Estimated by a model fitted to DFT

Ba on the Ga sublattice adjacent to a single P atom replacing Ga in wurtzite GaN was studied in ML-estimated HSE06, where its binding energy in the neutral charge state equals 3.31 eV.
Within ML-HSE06, a complex of a magnesium atom occupying a hafnium site and an extra, interstitial nickel atom in monoclinic HfO2 is found to have a binding energy for E_F pinned at mid-gap of 1.34 eV.
Within ML-predicted HSE06, palladium on the silicon site beside indium substituting for carbon in 4H-SiC is found to have a binding energy for In_C(0) + Pd_Si(-1) → In_C–Pd_Si(-1) of 1.33 eV.